# Neural-network predictions for known or invented materials

When ordered FrBr$_{0.8}$Cl$_{0.2}$ (No. 71) is calculated with ML-r2SCAN+rVV10, the effective mass of electrons is 0.35 m0. We ran ML-r2SCAN meta-GGA on Ag$_2$N$_4$O$_8$Pd (No. 14) and found that its effective mass of electrons is 5.7 m0. We ran ML-HSE06 with spin-orbit coupling where it matters on C$_{12}$H$_{14}$N$_4$ (No. 2) and found that its effective mass of electrons is 3.2 m0. We ran ML-r2SCAN+rVV10 on CaCl$_8$Sn$_2$Sr (No. 10) and found that its effective mass of electrons is 0.79 m0. We ran ML-r2SCAN+rVV10 on Cu$_2$F$_8$Zr (No. 12) and found that its effective mass of electrons is 12.6 m0. When SeSnSrTe (No. 5) is calculated with ML-r2SCAN+rVV10, the effective mass of electrons is 0.28 m0. We ran ML-r2SCAN meta-GGA on O$_6$Sr$_3$V (No. 174) and found that its effective mass of electrons is 10.5 m0. When Ba2RaZrSn2O9 (P-1) is calculated with ML-r2SCAN meta-GGA, the effective mass of electrons is 0.36 m0. When Rb4NiF6 (P4/mnc) is calculated with ML-r2SCAN+U, the effective mass of electrons is 12.6 m0. When C$_7$H$_6$N$_4$ (No. 14) is calculated with ML-r2SCAN+rVV10, the effective mass of electrons is 5.0 m0. When Cl$_4$CsGeNa (No. 11) is calculated with ML-r2SCAN+rVV10, the effective mass of electrons is 1.11 m0. We ran ML-HSE06 with spin-orbit coupling where it matters, over all directions on Ag$_2$B$_2$SSe$_3$ (No. 5) and found that its effective mass of electrons is 0.28 m0. We ran ML-r2SCAN+rVV10 on As$_3$BiLi$_2$MgRb$_4$ (No. 140) and found that its effective mass of electrons is 0.32 m0. We ran ML-r2SCAN+rVV10 on Cs$_5$F$_2$O$_4$Ta (No. 123) and found that its effective mass of electrons is 0.55 m0. When BF$_3$OSr (No. 14) is calculated with ML-r2SCAN meta-GGA, the effective mass of electrons is 0.56 m0. We ran ML-r2SCAN meta-GGA on Na5Li(O2)(SO4)2 (I4mm) and found that its effective mass of electrons is 2.30 m0. We ran ML-r2SCAN+rVV10 on AlLa$_3$S$_4$Se$_2$ (No. 4) and found that its effective mass of electrons is 0.98 m0. We ran ML-r2SCAN meta-GGA on SmP5O14 (P21/c) and found that its effective mass of electrons is 0.57 m0. When As$_2$MgO$_8$Th (No. 5) is calculated with ML-r2SCAN meta-GGA, the effective mass of electrons is 0.55 m0. When B$_{19}$H$_{20}$N$_4$ (No. 1) is calculated with ML-r2SCAN+rVV10, the effective mass of electrons is 8.5 m0. We ran ML-r2SCAN meta-GGA on RhBO3 (R-3c) and found that its effective mass of electrons is 1.67 m0. When CaFe$_6$NiO$_{24}$Si$_8$ (No. 2) is calculated with ML-r2SCAN+U, the effective mass of electrons is 13.9 m0. When Hg$_3$Rb$_2$S$_4$ (No. 72) is calculated with ML-r2SCAN meta-GGA, the effective mass of electrons is 0.32 m0. When Ag$_2$LaNaPd$_2$S$_6$ (No. 19) is calculated with ML-r2SCAN meta-GGA, the effective mass of electrons is 0.88 m0. We ran ML-r2SCAN+U on Ca$_2$O$_6$TaW (No. 225) and found that its effective mass of electrons is 0.74 m0. When MgSnAs2 (P-4m2) is calculated with ML-r2SCAN+rVV10, the effective mass of electrons is 0.080 m0. We ran ML-r2SCAN meta-GGA on HLiO$_3$S (No. 19) and found that its effective mass of electrons is 2.74 m0. We ran ML-r2SCAN meta-GGA on Bi31RuO48 (R3) and found that its effective mass of electrons is 4.0 m0. When C$_{10}$H$_8$BrNO$_3$ (No. 4) is calculated with ML-r2SCAN+rVV10, the effective mass of electrons is 7.5 m0. When Ba9Sb3I10Cl (I4132) is calculated with ML-r2SCAN+rVV10, the effective mass of electrons is 1.05 m0. We ran ML-r2SCAN+U on Ge$_2$NiO$_6$Zn (No. 14) and found that its effective mass of electrons is 0.33 m0. We ran ML-r2SCAN+U on Rb2VCl4 (Cmmm) and found that its effective mass of electrons is 2.40 m0.